Estimates, from a fitted model

For each compound: ML-estimated coefficient of thermal conductivity [W m⁻¹ K⁻¹]; ML-estimated bulk modulus [GPa]; ML-estimated volume per atom [Å³ per atom]
Hg1 Nb2 O6 = 2.08 132 12.49
Cu1 Na1 S1 = 1.55 47.5 17.22
K1 Mg1 Sn1 = 1.70 23.6 32.4
ZnSeS3 = 1.50 25.2 22.8
Ba1 Cu2 Pr2 Se6 (#139) = 0.74 51 24.9
Ge1 S2 Sr1 = 1.62 42.3 24.9
Ca1 Li1 Sb1 = 2.97 38.6 24.5
Ag1 Br6 Cl1 Ru2 = 0.77 20.0 26.1
CaCd(SiO3)2 = 4.31 108 11.87
Ga20SMo4 = 2.60 87 18.04
Si1 Te4 V4 = 1.78 44.9 21.7
Er2 O7 Zr2 = 1.89 171 12.96
GaYbSe3 = 1.20 43.3 25.6
Fe2 Pd1 V1 = 18.0 175 12.92
Co1 O6 S2 (#136) = 3.56 32.6 13.26
Os4 Se4 Si1 = 6.4 150 17.47
As1 P1 S4 Zn1 = 1.61 20.8 23.0
BeSnSbN = 6.2 80 17.97
SeS2 (selenium disulfide) = 2.19 10.8 25.9
K2TiO3 = 2.32 53 16.61
La2 Mo1 O12 Sb2 Se1 = 1.73 88 14.04
As5 Cr2 K3 = 2.17 26.1 27.2
Si2GePb5O11 = 1.24 50 15.67
KRb2PdF5 = 1.19 31.9 18.57